Formula	Symmetry	System	Theory	Remark	Result
ordered MgIn<sub>0.25</sub>Ga<sub>1.75</sub>Te<sub>4</sub>	P1, No. 1	-	ML-HSE06 with spin-orbit coupling	-	estimated band-gap energy 1.69 eV
MnRh<sub>2</sub>Se<sub>4</sub>	C2/m, No. 12	(110)-oriented surface	ML-r2SCAN meta-GGA	-	ΔE_O* (r2SCAN) 1.19 eV
MgAl<sub>2</sub>O<sub>4</sub> (001)–Os (0001) interface	-	-	ML-r2SCAN+rVV10 with HSE06 band edges	-	barrier height Φ<sub>Bn</sub> 3.67 eV
Co3Ga on amorphous ZrO2	-	-	ML-r2SCAN meta-GGA	a learned potential made the glass; this method failed a lab check	effective work function (EWF) 4.23 eV
orthorhombic antiperovskite Ba<sub>3</sub>GeO	-	missing O atom, at the defect's most favorable μ limit	ML-r2SCAN+rVV10 with HSE06 band edges	further charges may be stable	defect formation energy at mid-gap 0.58 eV
HfNa<sub>8</sub>Sb<sub>4</sub>	Fd-3m, No. 227	Hf–Na exchange defect, charge: 0	ML-r2SCAN+rVV10	-	defect formation energy E<sub>form</sub> of a closely spaced antisite pair 2.02 eV
Te in an hcp Co matrix (T = 500 K)	-	-	ML-r2SCAN meta-GGA	-	Gibbs free energy of grain boundary segregation -0.78 eV
a-SiO<sub>2</sub>/a-HfO<sub>2</sub> interface with Nd–Eu oxide interlayer (cation ratio 75:25)	-	-	ML-r2SCAN meta-GGA	a learned potential made the glass; this method failed a lab check; the HfO2 is largely crystalline	threshold voltage shift ΔV<sub>th</sub> -0.544 V
ZrOs<sub>2</sub> contact on diamond (001)	-	-	ML-r2SCAN with HSE06 band edges	this method failed a lab check	barrier height Φ<sub>Bn</sub> 3.89 eV
Ca5Pd6Ir6	Im-3m	(211) surface	ML-r2SCAN meta-GGA	-	electron work function 3.56 eV
Li<sub>2</sub>Mg<sub>2</sub>S<sub>6</sub>SiTeZr	Cm, No. 8	Li–Mg exchange defect, charge: 0	ML-r2SCAN meta-GGA	-	defect formation energy E<sub>form</sub> of a closely spaced antisite pair 0.17 eV
Fm-3m K2PdCl6(110) on Cmc21 BaZnF4(010)	-	-	ML-r2SCAN+rVV10	this method failed a lab check	interfacial work of separation 0.28 J/m²
RuBiSb	P21/c	-	ML-HSE06 hybrid DFT	-	estimated band-gap energy 0.00 eV
ZnGa2SiP4	I-42m	temperature: 300	ML-r2SCAN+rVV10	-	direction-averaged phonon thermal conductivity of the isotopically pure crystal at 300 K from the Boltzmann transport equation with r2SCAN 45 W m⁻¹ K⁻¹
amorphous SiO2/HfO2 with an oxide layer of K	-	-	ML-r2SCAN meta-GGA	a learned potential made the glass; this method failed a lab check; the HfO2 is largely crystalline	threshold voltage shift ΔV<sub>th</sub> -2.102 V
MgMn<sub>5</sub>O<sub>7</sub>Zn	Imm2, No. 44	(110)-oriented surface, from the bulk band edges	ML-r2SCAN+U	-	valence band maximum below the vacuum level 4.31 eV
a-HfO<sub>2</sub> with a crystalline Ag<sub>3</sub>WC<sub>4</sub> metal gate, with 2 O/nm² at the interface	-	-	ML-r2SCAN meta-GGA	a learned potential made the glass; this method failed a lab check	effective work function (EWF) 4.47 eV
TiIr contact on GaN (000-1)	-	-	ML-r2SCAN meta-GGA	-	interfacial energy 0.26 J/m²
Ni<sub>2</sub>O<sub>2</sub>Pb	C2/c, No. 15	-	ML-r2SCAN meta-GGA	-	high-frequency dielectric constant 10.9
Ca5Si3 on Ge(001)	-	-	ML-r2SCAN meta-GGA	-	interfacial energy -0.25 J/m²
yttrium oxyselenide (Y<sub>2</sub>O<sub>2</sub>Se)	P6<sub>3</sub>/mmc, No. 194	-	ML-r2SCAN+rVV10, averaged at 300 K	-	⟨m<sub>h</sub>*⟩ 0.91 m_e
two-layer CaTe slab	-	-	ML-r2SCAN+rVV10	this method failed a lab check	work of adhesion 0.282 J/m²
PtCoO<sub>2</sub> (11−20)–Cr (110) interface	-	-	ML-r2SCAN+rVV10	this method failed a lab check	interfacial work of separation 3.82 J/m²
R-3m Ba<sub>2</sub>NF (10-14) covered by P-3m1 CaMg<sub>2</sub>N<sub>2</sub> (10-11)	-	-	ML-r2SCAN+rVV10	this method failed a lab check	interfacial work of separation 1.16 J/m²
F<sub>2</sub>Mn<sub>3</sub>O<sub>4</sub>	P-1, No. 2	-	ML-r2SCAN+U	-	CBM effective mass 1.57 m_e
Zn2Fe3Ga5	P4mm	-	ML-r2SCAN meta-GGA	-	intrinsic resistivity at 300 K 41.8 uOhm cm
C<sub>8</sub>H<sub>14</sub>N<sub>4</sub>O<sub>6</sub>P<sub>2</sub>	P-1, No. 2	-	ML-r2SCAN+rVV10	-	bulk modulus K 17.2 GPa
interface of KTaO<sub>3</sub> with LaY<sub>0.25</sub>Sc<sub>0.75</sub>O<sub>3</sub>, strained to Ca<sub>0.5</sub>Pb<sub>0.5</sub>Sn<sub>0.5</sub>Ti<sub>0.5</sub>O<sub>3</sub> (001)	-	-	an ML model of a dielectric-dependent hybrid + spin-orbit coupling	this method failed a lab check	valence-band edge of KTaO<sub>3</sub> above that of LaSc<sub>0.75</sub>Y<sub>0.25</sub>O<sub>3</sub> -0.20 eV
Ca2PtGe2Si	Fmmm	-	ML-r2SCAN meta-GGA	-	plasma energy ħω_p 3.25 eV
Ho<sub>2</sub>Ru<sub>2</sub>Y	Cmmm, No. 65	(100)-oriented surface	an ML model of the study of adsorption in HSE06+D4 (starting from r2SCAN's structures)	-	energy of adsorption of CH<sub>3</sub> from the D4-corrected HSE06 hybrid functional -0.13 eV
interface of Zn<sub>0.625</sub>Mg<sub>0.375</sub>S<sub>0.125</sub>Se<sub>0.875</sub> with GaAs, strained to In<sub>0.4375</sub>Ga<sub>0.5625</sub>As (110)	-	-	ML-HSE06 + spin-orbit coupling	this method failed a lab check	valence-band edge of Zn<sub>0.625</sub>Mg<sub>0.375</sub>S<sub>0.125</sub>Se<sub>0.875</sub> above that of GaAs -1.39 eV
amorphous Ba<sub>44</sub>Te<sub>32</sub>Se<sub>24</sub>	-	-	ML-r2SCAN with HSE06's shift	a learned potential made the glass; this method failed a lab check	estimated E<sub>Tauc</sub> 2.20 eV